Please note that all values here are machine-learned estimates of the indicated method's results, not actual calculations or measurements. Some random noise has been added.

ML-r2SCAN relaxed separation energy per unit area for a film of In(101) on Al-ended V2AlC(0001) (211 MAX structure) with P at 3.1 atoms per nm² at the interface (remark: not checked against measurements): about 0.4 J/m2.
ML-HSE06 puts the pair binding energy (energy of the isolated neutral defects minus that of the neutral pair) for As on the Si sublattice and La on a host lattice site on neighbouring sites in Si (Fd-3m) at 2.04 eV.
We consider the CaSi/Ge(110) heterointerface hosting an extra vanadium atom between lattice sites (remark: an idealized interface), for which the ML-r2SCAN segregation energy (dopant energy at the best interface site minus that inside the semiconductor) is -0.93 eV.
Here the interfacial dopant segregation energy for an interstitial Co atom at the interface that SiGe(110) forms with Mg (remark: an idealized interface) is given by ML-r2SCAN as -1.6 eV.
For reference, the ML-HSE06 interstitial trapping energy (energy before capture minus energy after, neutral charge states throughout) for the vacancy-centred SnV cluster in germanium with one C atom in an interstitial position attached is about 4.4 eV.
